Estimates, from a fitted model

Correction: the ML-estimated effective electron mass of BiMgO(AsO4) (space group No. 2) is 0.63 m₀.